Output of a DFT surrogate

Formula & Space group & Method & Result \\
\hline
W2GdCsO8 & P-3m1 & ML-r²SCAN & ΔEf with SOC -2.69 eV atom⁻¹ \\
Rh8Ru2Ga3Sc10Hf & P2 & ML-r²SCAN & interband ε2 at 3 eV 12.7 \\